Surrogate-model predictions

w-AlN, Be on the Al sublattice with Ag on the Al sublattice as its nearest neighbour by estimated HSE06 (remark: shallow levels aren't counted) -> E(0/-1) − E_VBM 1.03 eV
α-quartz SiO2, Y_Si substitutional defect directly beside Al at a site normally held by Si by ML-HSE06 (remark: shallow levels aren't counted) -> thermodynamic +1/0 level above the valence band 1.07 eV
monoclinic HfO2 (space group P21/c), interstitial Cu next to interstitial N by ML-predicted HSE06 (remark: shallow levels aren't counted) -> +2/+1 thermodynamic level (from VBM) 2.17 eV
4H-SiC, nearest-neighbor pair of an extra, interstitial Be atom and an As atom occupying a Si site by ML-estimated HSE06 (remark: shallow levels aren't counted) -> transition level above valence band (+3/+1) 1.32 eV
zinc-blende ZnTe, Be on Zn's site next to Sb on Zn's site by estimated HSE06 (remark: shallow levels aren't counted) -> energy of the +1/0 transition above the valence band top 1.26 eV
β-Ga2O3, substitutional In on the Ga site and a single Zn atom replacing Ga side by side by ML-estimated HSE06 (remark: shallow levels aren't counted) -> transition level for +1/0 relative to the VBM 0.65 eV
silicon, O_Si-Te_Si complex by ML-estimated HSE06 (remark: shallow levels aren't counted) -> transition level above valence band (+1/0) 0.83 eV
hexagonal La2O3 (space group P-3m1), C_O-Ga_La complex by ML-estimated HSE06 (remark: shallow levels aren't counted) -> -2/-4 ionization level above the VBM 4.88 eV
argutite (GeO2), Ca on Ge's site next to Na on Ge's site by ML-estimated HSE06 (remark: shallow levels aren't counted) -> ε(-4/-5) referenced to the valence band edge 2.87 eV
rutile SnO2, complex of C substituting for O and Mg occupying one Sn site at nearest-neighbour separation by estimated HSE06 (remark: shallow levels aren't counted) -> ε(+2/0) referenced to the valence band edge 2.5 eV
β-Si3N4, C on the N sublattice and Ag substituting for Si side by side by ML-HSE06 (remark: shallow levels aren't counted) -> transition level for -1/-2 relative to the VBM 2.34 eV
α-Al2O3, interstitial C next to interstitial Cr by ML-estimated HSE06 (remark: shallow levels aren't counted) -> +2/+1 thermodynamic level (from VBM) 3.53 eV
HfSiO4 (space group I41/amd), W on Hf's site next to interstitial H by estimated HSE06 (remark: shallow levels aren't counted) -> transition level above valence band (-2/-3) 6.51 eV
zinc-blende InP, nearest-neighbour pair of an interstitial Mn atom and Ti at a site normally held by In by estimated HSE06 (remark: shallow levels aren't counted) -> +3/+2 ionization level above the VBM 0.01 eV
diamond, complex of In substituting for C and Be on the C sublattice at nearest-neighbour separation by ML-predicted HSE06 (remark: shallow levels aren't counted) -> 0/-1 charge-state transition energy above the VBM 2.3 eV
zinc-blende GaAs, complex of substitutional As on the Ga sublattice and a Be atom occupying a Ga site by ML-predicted HSE06 (remark: shallow levels aren't counted) -> energy of the +1/0 transition above the valence band top 0.71 eV
wurtzite GaN, Hf on Ga's site next to interstitial N by ML-HSE06 (remark: shallow levels aren't counted) -> thermodynamic +2/+1 level above the valence band 0.93 eV
bulk 2H-MoS2, copper atom at an interstitial site next to an iron interstitial by surrogate HSE06 (remark: shallow levels aren't counted) -> (+3/+2) level measured from the valence band maximum 0.05 eV
zinc-blende SiGe, As substituting for Si next to Zn replacing a Si atom, an ordered alloy by ML-HSE06 (remark: shallow levels aren't counted) -> thermodynamic charge transition level (0/-1) from the valence band 0.12 eV
HfZrO4 (space group Pc), complex of a Be atom occupying a Zr site and the Hf vacancy, an ordered alloy by ML-predicted HSE06 (remark: shallow levels aren't counted) -> thermodynamic charge transition level (-3/-4) from the valence band 2.09 eV
2H-WSe2 (space group P63/mmc), one Ca atom in place of a host W atom in the first coordination shell of the C-on-Se substitution by surrogate HSE06 (remark: shallow levels aren't counted) -> +1/0 ionization level above the VBM 0.08 eV
diamond-cubic Ge (space group Fd-3m, No. 227), complex formed by interstitial vanadium and Al at a substitutional site by ML-predicted HSE (remark: shallow levels aren't counted) -> (+1/0) donor level above the valence band 0.53 eV
cubic BN, Sn on B's site next to interstitial Fe by estimated HSE06 (remark: shallow levels aren't counted) -> transition level above valence band (0/-1) 5.16 eV
zinc-blende GaP, nearest-neighbor pair of cadmium on the gallium site and carbon in place of one phosphorus atom by surrogate HSE06 (remark: shallow levels aren't counted) -> location of ε(0/-1) above the valence band edge 0.02 eV
wurtzite ZnO, nearest-neighbour pair of the Li_i defect and the As_O substitutional defect by ML-predicted HSE06 (remark: shallow levels aren't counted) -> transition level above valence band (+1/0) 1.07 eV
zircon-type ZrSiO4, Be occupying one Si site as a nearest neighbour of Ca at a site normally held by Zr by estimated HSE06 (remark: shallow levels aren't counted) -> -3/-4 ionization level above the VBM 2.77 eV
InGaZnO4 (space group P2/m), Mg on Ga's site next to Se on O's site, an ordered alloy by ML-estimated HSE06 (remark: shallow levels aren't counted) -> ε(0/-1) above the valence band maximum 1.52 eV